IrMoB in Pnma, #62 by ML-r²SCAN => orientation-averaged linear expansion coefficient α(300 K) 5.9 ppm/°C